{"formula": "K3NaB3AsO8", "sg": "C2/c", "xc": "ML-r2SCAN", "vibrational Helmholtz free energy at 1000 K [meV per atom]": -206}
{"formula": "CaGa₂Te₂S₂", "sg": "Cccm, no. 66", "xc": "ML-r2SCAN", "vibrational Helmholtz free energy at 1000 K [meV per atom]": -431}
{"formula": "BaHReO₅", "sg": "C2/c, no. 15", "xc": "ML-r2SCAN", "vibrational Helmholtz free energy at 1000 K [meV per atom]": -206}
{"formula": "TiNiAl₂", "sg": "F-43m, no. 216", "xc": "ML-r2SCAN", "vibrational Helmholtz free energy at 1000 K [meV per atom]": -279}
{"formula": "CoMnFe(AsO4)2F2", "sg": "P-1", "xc": "ML-r²SCAN+U", "vibrational Helmholtz free energy at 1000 K [meV per atom]": -210}
{"formula": "nickel pyroarsenate", "sg": "C2/m, no. 12", "xc": "ML-r2SCAN", "vibrational Helmholtz free energy at 1000 K [meV per atom]": -200}
{"formula": "Li₂MnInS₄", "sg": "P-43m, no. 215", "xc": "ML-r2SCAN", "vibrational Helmholtz free energy at 1000 K [meV per atom]": -333}
{"formula": "NdYO₂Te", "sg": "P-4m2, no. 115", "xc": "ML-r2SCAN", "vibrational Helmholtz free energy at 1000 K [meV per atom]": -334}
{"formula": "Cu(NpO₃)₂", "sg": "P321, no. 150", "xc": "ML-r2SCAN", "vibrational Helmholtz free energy at 1000 K [meV per atom]": -263}
{"formula": "Ca₂VN₃", "sg": "C2/c, no. 15", "xc": "ML-r2SCAN", "vibrational Helmholtz free energy at 1000 K [meV per atom]": -210}
{"formula": "Na₂Zn₃F₈", "sg": "C2/m, no. 12", "xc": "ML-r2SCAN", "vibrational Helmholtz free energy at 1000 K [meV per atom]": -309}
{"formula": "Ca9VTe2O18", "sg": "P21", "xc": "ML-r²SCAN+U", "vibrational Helmholtz free energy at 1000 K [meV per atom]": -218}